Surrogate-model predictions

tetragonal AcOBr(001) deposited on rhombohedral LaAlO3(01-12) by surrogate r2SCAN+rVV10 -> work per unit area to separate the interface into two free surfaces 0.3 J m⁻²